Surrogate-model predictions

- PbI2 (0001)/Ag2BaS2 (0001) interface: ML-predicted r2SCAN+rVV10 work of separation 0.37 J/m²
- HgPo (110)/SrTa2O6 (001) interface: ML-predicted r2SCAN+rVV10 (remark: this method failed a lab check: work of separation) work of separation 0.55 J/m²